Surrogate-model predictions for materials that may not exist (not simulated directly)

[ML-r2SCAN] amorphous SiO2/HfO2 with an oxide layer of 75% Pa and 25% Sr (remark: a learned potential made the glass; this method failed a lab check; the HfO2 is largely crystalline): Vth change = -0.366 V
[ML-r²SCAN+rVV10] melt-quenched amorphous Sb₂₈P₇Se₆₅ (remark: a learned potential made the glass): E = 18.8 GPa
[ML-r2SCAN] La₂Hf₂O₇ (No. 227): direction-averaged coefficient of linear thermal expansion (CLTE) at 300 K = 8.9 ppm/K
[ML-BEEF-vdW, on RPBE's structures] Sn2IrO6 (Pmma), (001) surface: N adsorption energy (BEEF-vdW) = 2.85 eV
[ML-r2SCAN] Hg₄PoTe₃ (No. 215): intrinsic resistivity at 300 K = 80 μΩ cm
[ML-r2SCAN] TlNpO₄ (No. 15): bulk modulus B = 43.1 GPa
[ML-r2SCAN] ZrMnPt₆ (No. 123): bulk modulus B = 230 GPa
[ML-r²SCAN+rVV10 with HSE06 band edges] RbAu(110)/ErNiSb(100) junction (remark: 4f levels left out): VBM of the film relative to the substrate = -0.63 eV
[ML-HSE06 + SOC] AlAs₀.₆₂₅P₀.₁₈₇₅Sb₀.₁₈₇₅–AlAs₀.₇₅P₀.₁₈₇₅Sb₀.₀₆₂₅ heterointerface on a (001) Si₀.₁₂₅Ge₀.₈₇₅ substrate (remark: this method failed a lab check): VBM of the first layer relative to the second layer = 0.23 eV
[ML-r²SCAN+rVV10] amorphous B38Si36Al26 oxynitride with 31% N (remark: a learned potential made the glass): E = 103 GPa
[ML-r2SCAN] Dy₂HfS₅ (No. 62) (remark: 4f levels left out): predicted energy gap = 1.58 eV
[ML-r2SCAN] Y₃Pd (No. 221): intrinsic resistivity at 300 K = 97 μΩ cm
[ML-r²SCAN+rVV10] CuN₄S₄Cl₂ (No. 62): predicted energy gap = 0.98 eV
[ML-r2SCAN] CaBe₂Ge₄Te₄S₄ (No. 6), (1 2 0) surface plane: IP = 5.07 eV
[ML-HSE06] double perovskite Ba₂HoRuO₆: ε∞ = 5.06
[ML-r2SCAN] Ga₄GeSb₂Se (No. 121): Tr(κL)/3 of the isotopically pure material at 300 K (BTE, r2SCAN functional) = 10.0 W/(m K)